1. InAs/Al₀.₈₇₅In₀.₁₂₅Sb heterojunction, strained to AlAs (001): ML-HSE06 + spin-orbit coupling (remark: this method failed a lab check) hole barrier from the first layer into the second -0.48 eV
2. In₀.₃₁₂₅Ga₀.₆₈₇₅As₀.₅₆₂₅Sb₀.₄₃₇₅/In₀.₅Al₀.₅As₀.₇₅P₀.₂₅ heterojunction, strained to InP (001): ML-HSE06 + spin-orbit coupling (remark: this method failed a lab check) hole barrier from the first layer into the second 0.80 eV
3. Ge₀.₉₃₇₅Si₀.₀₆₂₅/Si heterojunction, strained to Si₀.₇₅Ge₀.₂₅ (001): ML-HSE06 + spin-orbit coupling (remark: this method failed a lab check) hole barrier from the first layer into the second 0.86 eV
4. Ga₀.₄₃₇₅Al₀.₅₆₂₅N/Ga₀.₆₂₅In₀.₃₇₅N heterojunction, strained to GaN (0001): ML-HSE06 + spin-orbit coupling (remark: this method failed a lab check) hole barrier from the first layer into the second -0.75 eV